Within ML-r²SCAN+rVV10 with HSE06 band edges, the interface between rhodium(111) and tin dioxide (100) is found to have an n-type Schottky barrier height of 0.20 eV. Zn2ZrF8 (C2/m) was studied in ML-r2SCAN meta-GGA, where its effective hole mass equals 3.3 m₀. Within ML-r²SCAN+rVV10, ZnNiP2S6 (P2_1) is found to have an average LTC at 300 K excluding isotope scattering, from r2SCAN Boltzmann transport calculations of 3.6 W m⁻¹ K⁻¹. Within ML-r²SCAN+rVV10, Si2O(PO4)2 (P1) is found to have an effective hole mass of 5.8 m₀. Within an ML model of the study of a defect (r²SCAN, against HSE06's band edges, with one trapped carrier's self-interaction removed), a Sn-on-S substitution in ZnBeS2 (zinc beryllium sulfide) (R3m) (remark: further charges may be stable) is found to have a ΔHf of the defect at EF = E_VBM + Eg/2 in its most favorable growth limit of 3.19 eV. Li8Mg20Pt5O15 (P-1) was studied in ML-r2SCAN meta-GGA, where its incompressibility equals 115 GPa. amorphous Bi70Sc20Si10 oxide was studied in ML-r²SCAN with HSE06's shift (remark: a learned potential made the glass; this method failed a lab check), where its estimated Tauc gap equals 3.32 eV. MgPTe3 (R-3) was studied in ML-r²SCAN+rVV10, where its electron effective mass equals 0.58 m₀. bilayer CaHI was studied in ML-r²SCAN+rVV10 (remark: this method failed a lab check), where its reversible work of separation per unit interface area equals 0.229 J/m². silver gallium telluride (101) (I-42d) covered by Cr5B3(101) (I4/mcm) was studied in ML-r²SCAN+rVV10 (remark: this method failed a lab check), where its work of separation (WoS) equals 2.28 J/m². Within ML-r2SCAN meta-GGA, intermetallic Hf3Ti2In3 (P6_3/mcm) is found to have an intraband plasma frequency of 1.88 eV. nickel disilicide (111)/1L-WSSe (S side down) was studied in ML-r²SCAN+rVV10 with HSE06 band edges (remark: this method failed a lab check), where its n-type Schottky barrier height equals 0.54 eV. ZnGa10O16 (zinc gallium oxide) (R3m) was studied in ML-r2SCAN meta-GGA (remark: without LO-TO splitting), where its highest optical phonon frequency at Γ equals 751 1/cm. Within ML-HSE06 hybrid DFT, Cs2Rb3Sr2Ta2O8F3 (P-1) is found to have an electronic contribution to the dielectric constant of 2.59. Within an ML model of the study of adsorption in HSE06 (starting from r²SCAN's structures), the (40-1) surface of Ta2IrS6 (C2/m) is found to have a HSE06-calculated fluorine adsorption energy ΔE_F of 0.34 eV. Within ML-r²SCAN+rVV10, amorphous Ti79Si15Ba6 oxide (remark: a learned potential made the glass) is found to have a gravimetric density of 3.78 g/cm^3.